Surrogate-model predictions

Calculations on a film of P4/mmm MnPt(110) on Fm-3m Na<sub>2</sub>Te(111) with ML-predicted r²SCAN+rVV10 (remark: this method failed a lab check: work of separation) yield an ideal work of separation of 0.71 J/m^2. Calculations on the Sr(111)/SiO<sub>2</sub>(001) (α-cristobalite type) interface with ML-predicted r²SCAN+rVV10 (remark: this method failed a lab check: a work of adhesion's change between two substrates) yield an ideal work of separation of 2.63 J/m^2. With ML-predicted r²SCAN+rVV10, we obtain for a film of Fd-3m ScNi<sub>2</sub>(110) on Fm-3m Rh<sub>2</sub>P(110) an ideal work of separation of 4.13 J/m^2. With ML-predicted r²SCAN+rVV10, we obtain for a film of Fm-3m La(111) on Pm-3m ErMg(100) an ideal work of separation of 1.88 J/m^2. With ML-predicted r²SCAN+rVV10, we obtain for a film of Pnma CaTiO<sub>3</sub>(010) on P-43m Cu<sub>3</sub>NbS<sub>4</sub>(100) an ideal work of separation of 1.03 J/m^2. With ML-predicted r²SCAN+rVV10, we obtain for a film of Pm-3m SrHg(111) on Fd-3m HfMo<sub>2</sub>(111) an ideal work of separation of 3.04 J/m^2. With ML-predicted r²SCAN+rVV10, we obtain for a film of P6/mmm LaCu<sub>2</sub>(10-10) on Pnma LaInO<sub>3</sub>(100) (remark: this method failed a lab check: work of separation) an ideal work of separation of 2.19 J/m^2. With ML-predicted r²SCAN+rVV10, we obtain for Pm-3m LaZn(110) on Fm-3m Cu(111) an ideal work of separation of 2.56 J/m^2. With ML-predicted r²SCAN+rVV10, we obtain for a film of Pnma ZrGe(010) on Fm-3m K<sub>2</sub>S(110) (remark: this method failed a lab check: work of separation) an ideal work of separation of 1.17 J/m^2. With ML-predicted r²SCAN+rVV10, we obtain for a film of P-3m1 HfTe<sub>2</sub>(0001) on Pm-3m TmAu(100) an ideal work of separation of 1.58 J/m^2. Calculations on a film of R-3m Bi<sub>3</sub>Se<sub>4</sub>(0001) on P6<sub>3</sub>mc CdS(11-20) with ML-predicted r²SCAN+rVV10 (remark: this method failed a lab check: work of separation) yield an ideal work of separation of 0.23 J/m^2. Calculations on a film of P6/mmm FeSn(0001) on P6<sub>3</sub>/mmc Re(10-11) with ML-predicted r²SCAN+rVV10 yield an ideal work of separation of 4.82 J/m^2. Calculations on a film of P-4m2 AlGaAs<sub>2</sub>(001) [zincblende (100)] on Cmcm Sr<sub>3</sub>Sn<sub>2</sub>O<sub>7</sub>(100) with ML-predicted r²SCAN+rVV10 yield an ideal work of separation of 1.08 J/m^2. With ML-predicted r²SCAN+rVV10, we obtain for the Os(0001)/rutile-type MgF<sub>2</sub>(100) interface (remark: this method failed a lab check: a work of adhesion's change between two substrates) an ideal work of separation of 0.51 J/m^2. With ML-predicted r²SCAN+rVV10, we obtain for a film of Fd-3m ScNi<sub>2</sub>(110) on Pm-3m PrCd(111) an ideal work of separation of 2.89 J/m^2. Calculations on P63/mmc V2AlC(10-10) on Fm-3m PtIn2(110) with ML-predicted r²SCAN+rVV10 yield an ideal work of separation of 1.7 J/m^2. With ML-predicted r²SCAN+rVV10, we obtain for a film of I4<sub>1</sub>md NbAs(101) on R-3m RbYS<sub>2</sub>(0001) (remark: this method failed a lab check: work of separation) an ideal work of separation of 0.26 J/m^2. With ML-predicted r²SCAN+rVV10, we obtain for a film of Pmn2<sub>1</sub> Ag<sub>3</sub>PSe<sub>4</sub>(010) on P6<sub>3</sub>/mmc InSe(0001) an ideal work of separation of 0.25 J/m^2. Calculations on a film of P6/mmm NbB<sub>2</sub>(10-11) on Pnnm NiSb<sub>2</sub>(010) with ML-predicted r²SCAN+rVV10 yield an ideal work of separation of 1.34 J/m^2. With ML-predicted r²SCAN+rVV10, we obtain for a film of Fm-3m Cu(100) on P-3m1 HfS<sub>2</sub>(0001) (remark: this method failed a lab check: work of separation) an ideal work of separation of 1.02 J/m^2. With ML-predicted r²SCAN+rVV10, we obtain for a film of P4<sub>2</sub>/mnm GeO<sub>2</sub>(110) on Cmme Pb<sub>2</sub>OClF(001) an ideal work of separation of 0.96 J/m^2. Calculations on a film of Pm-3m Ti<sub>3</sub>AlN(110) on Pnnm OsP<sub>2</sub>(101) with ML-predicted r²SCAN+rVV10 (remark: this method failed a lab check: work of separation) yield an ideal work of separation of 4.76 J/m^2. With ML-predicted r²SCAN+rVV10, we obtain for a film of Im-3m Fe(110) on P2<sub>1</sub>/c NdS<sub>2</sub>(100) (remark: this method failed a lab check: work of separation) an ideal work of separation of 1.92 J/m^2. Calculations on a film of Pnma FeB(110) on I4/mcm W<sub>5</sub>Si<sub>3</sub>(110) with ML-predicted r²SCAN+rVV10 yield an ideal work of separation of 4.34 J/m^2.